Surrogate-model predictions for materials that may not exist (not calculations).

Calculations on Hf2V3Cr10Ru3Rh12 (space group P-4m2) with ML-r2SCAN yield a Poisson's ratio of 0.282.
Calculations on CaNi2(PO4)2 (space group R-3) with ML-r2SCAN+U yield an electron effective mass along the c axis of 28.0 m_0.
Calculations on Zr3SnO8 (space group I-42m, tetragonal) with ML-r2SCAN shifted to the HSE06 gap yield a V_d of 39.5.
Calculations on Ca3YZn3Ga2Ni14 (space group Pmm2, orthorhombic) with ML-r2SCAN yield a widest gap in the phonon density of states of 4 cm^-1.
Calculations on Na21Sr5Am7O25 (space group P-1) with ML-r2SCAN+U yield a vibrational free energy at 298 K of 4 meV/atom.
Calculations on RbKTe2Bi2 (space group P3m1) with ML-r2SCAN+rVV10 yield an estimated direct gap E_g^dir of 0.79 eV.
Calculations on Cs3Ca3LaAu4S11 (space group Pba2) with ML-r2SCAN+rVV10 shifted to the HSE06 gap yield a RI at 589 nm of 2.64.
With ML-r2SCAN, we obtain for IrCu2 (space group Pnnm, orthorhombic) an unscreened plasma energy (minimum over polarisation directions) of 4.10 eV.